Surrogate-model predictions

We ran ML-estimated HSE06 on the N_F-V_F pair in the -1 charge state in YF3 (orthorhombic) and found that its migration barrier is 0.91 eV.

When Mo(i) with charge 0 in AlN (wurtzite) is calculated with ML-predicted r2SCAN, the migration barrier is 2.24 eV.

When migration of interstitial Ga in BeO in P63mc (wurtzite, charge +3) is calculated with ML-predicted r2SCAN, the long-range migration barrier is 1.43 eV.

We ran estimated r2SCAN on Mo_i in the +2 charge state in GaP in F-43m (zinc-blende) and found that its long-range migration barrier is 1.32 eV.

When the -1 state of Sc_Cd + V_Cd complex in CdTe in F-43m (zinc-blende) is calculated with ML-predicted r2SCAN, the hopping barrier for long-range diffusion is 1.22 eV.

We ran surrogate r2SCAN on interstitial Sn in the +2 charge state in Si2N2O in Cmc21 (orthorhombic) and found that its activation energy for migration is 0.94 eV.

We ran ML-predicted r2SCAN on interstitial As atoms with charge +1 in C (diamond-cubic) and found that its migration barrier is 4.52 eV.

We ran estimated r2SCAN on Ga migration by the vacancy mechanism in In2O3 in Ia-3 (bixbyite, on In's site, paired with a vacancy of In, charge -3) and found that its migration barrier is 2.16 eV.

When Fe in interstitial configuration with charge 0 in TiO2 (rutile) is calculated with ML-predicted HSE06, the energy barrier for diffusion (excluding formation) is 0.58 eV.

We ran ML-HSE06 on Ag in interstitial configuration, q = +1 in GaN (wurtzite) and found that its migration barrier is 0.81 eV.

When Ge migration by the interstitial mechanism in Cu2O in Pn-3m (cuprite, charge 0) is calculated with estimated r2SCAN, the migration barrier is 0.56 eV.

When vacancy-mediated Cr_Co (V_Co partner) in Co (hcp) is calculated with estimated r2SCAN, the migration barrier is 0.77 eV.